* YZr3N4 in #123, (111) surface plane: ML-r2SCAN surface energy σ 1.6 J m⁻²
* AlMo4N5 in I-42d, (102) surface: ML-PBEsol surface energy σ 2.3 J m⁻²
* Sc3AgN in #15, (11-1) surface plane: ML-r2SCAN surface energy σ 1.5 J m⁻²
* TlLaMo2O8 in I-4, (101) surface: ML-r2SCAN surface energy σ 0.4 J m⁻²